Estimates for ideal, clean interfaces

estimated r2SCAN+rVV10 gives the I4/mmm Na2HgO2(001)/Fm-3m potassium hexachloropalladate(IV) (100) interface a work of separation per unit area of 0.3 J/m2.

estimated r2SCAN+rVV10 predicts that Mo(110) on YSi(111) (CrB structure) (remark: this method has passed no lab check, and failed one on pairs that react) has an interface separation energy of 3.3 J/m2.

estimated r2SCAN+rVV10 gives the Cmcm niobium monoboride (010)/P42/mnm tin dioxide (101) interface (remark: this method failed a lab check: work of separation) a work of separation per unit area of 4.2 J/m2.

estimated r2SCAN+rVV10 gives Pm-3n W(111) on P-3m1 HfTe2(0001) a work of separation per unit area of 2.1 J/m2.